ML estimates for known or invented materials (not simulated directly)

We ran ML-DFT-r2SCAN on a Ti3SiC2/ZnO(000-1) Schottky contact and found that its areal energy density of the interface is -4.5 J/m^2. We ran ML-DFT-r2SCAN on a La/GaAs(110) Schottky contact and found that its areal energy density of the interface is -3.6 J/m^2. We ran ML-DFT-r2SCAN on a Hf/diamond(100) Schottky contact and found that its areal energy density of the interface is 2.0 J/m^2. We ran ML-DFT-r2SCAN on a PdH/CdSe(10-10) Schottky contact and found that its areal energy density of the interface is 0.3 J/m^2. When a LaPd3/GaN(0001) Schottky contact is calculated with ML-DFT-r2SCAN, the areal energy density of the interface is 1.2 J/m^2. We ran ML-DFT-r2SCAN on a ScRh3/AlGaN2(0001) Schottky contact and found that its areal energy density of the interface is 0.9 J/m^2. When a NbS/Si(110) Schottky contact is calculated with ML-DFT-r2SCAN, the areal energy density of the interface is 0.6 J/m^2. When V3Pd on BAs(110) is calculated with ML-DFT-r2SCAN, the areal energy density of the interface is 0.9 J/m^2. We ran ML-DFT-r2SCAN on a Zr3Au/6H-SiC(0001) Schottky contact and found that its areal energy density of the interface is 1.1 J/m^2. We ran ML-DFT-r2SCAN on VB2 on β-Ga2O3(100) and found that its areal energy density of the interface is 1.5 J/m^2. We ran ML-DFT-r2SCAN on NiZn on AlGaSb2(001) and found that its areal energy density of the interface is 0.7 J/m^2. When a Sc3CoC4/BAs(110) Schottky contact is calculated with ML-DFT-r2SCAN, the areal energy density of the interface is 0.1 J/m^2. We ran ML-DFT-r2SCAN on a Zr3Cu4Si2/AlGaN2(10-10) Schottky contact and found that its areal energy density of the interface is 0.3 J/m^2. We ran ML-DFT-r2SCAN on an Ir2P/SiGe(110) Schottky contact and found that its areal energy density of the interface is 0.2 J/m^2. When a La3Se4/InAs(100) Schottky contact is calculated with ML-DFT-r2SCAN, the areal energy density of the interface is 0.5 J/m^2. We ran ML-DFT-r2SCAN on a ZrRu/Ga2AsP(001) Schottky contact and found that its areal energy density of the interface is 0.6 J/m^2.